Q: What does ML-r2SCAN with HSE06 band edges give for Co substituting for B in orthorhombic CaAlO(BO₃) (space group Ccc2, No. 37) (in the growth environment that most promotes this defect) (remark: further charges may be stable)?
A: The defect formation energy at mid-gap is 1.73 eV.

Task: estimate the ML-r2SCAN+rVV10 result for monoclinic VSe₂Br₂ (space group C2, No. 5) (remark: without LO-TO splitting).
Answer: highest optical phonon frequency at Γ 351 cm-1

Q: What does ML-r2SCAN+U give for the (011) surface of NaFeBr2O7 (space group P-1)?
A: The E_surf is 0.26 J m-2.

Task: estimate the ML-r2SCAN+rVV10 result for the (201) orthorhombic Rb₂SbCl₅ surface (space group Pnma, No. 62).
Answer: E_surf 0.22 J m-2